In<sub>6</sub>Sc<sub>2</sub>NF [Fm-3m, cubic] by ML-r2SCAN+rVV10 => interband contribution to ε<sub>2</sub> at 2 eV 21.9
ZrAl<sub>4</sub>Cu<sub>4</sub>Ge<sub>4</sub>Au<sub>3</sub> [C2, monoclinic] by ML-DFT (r2SCAN) => interband contribution to ε<sub>2</sub> at 2 eV 24.3
Sc<sub>3</sub>Ni<sub>4</sub>Al [P6<sub>3</sub>/mmc, hexagonal] by ML-DFT (r2SCAN) => interband contribution to ε<sub>2</sub> at 2 eV 19.7
Sr3Pd4Ge8 [Pbam] by ML-r2SCAN+rVV10 => interband contribution to ε<sub>2</sub> at 2 eV 18.9